A fitted model's guesses for known or invented materials (not first-principles results).

ML-HSE06 + spin-orbit coupling gives the In₀.₃₇₅Al₀.₄₃₇₅Ga₀.₁₈₇₅As/Al₀.₈₇₅Ga₀.₁₂₅As₀.₈₁₂₅P₀.₁₈₇₅ heterojunction, (001) orientation, at the in-plane lattice constant of GaAs (remark: this method failed a lab check) an electron barrier from the first layer into the second of -0.01 eV.
ML-r2SCAN+U gives Cu₂ScSbO₆ (P1) a bulk modulus of 164 GPa.
ML-r2SCAN+rVV10 with HSE06 band edges predicts that S on K's site in KTl(SH)2 (I4/m) (remark: further charges may be stable) has a transition level above valence band (0/-1) of 0.97 eV.
ML-r2SCAN+rVV10 with HSE06 band edges gives barium zincate (011̄2) covered by titanium trialuminide (101) (remark: this method failed a lab check) an electron barrier of 0.75 eV.
ML-r2SCANh predicts that In₃₂As₈P₂₃N (P4̄2m) has a formation energy of -0.36 eV per atom.
ML-r2SCAN gives a Be₅Au contact to diamond (111) an interface energy of 2.42 J/m².
ML-r2SCAN predicts that melt-quenched amorphous Si₂₇Ti₆.₃O₆₆.₇ (remark: a learned potential made the glass) has a formation energy of -2.94 eV/atom.
ML-r2SCAN gives CsGaGeO₄ (P6₃) an electronic permittivity of 2.84.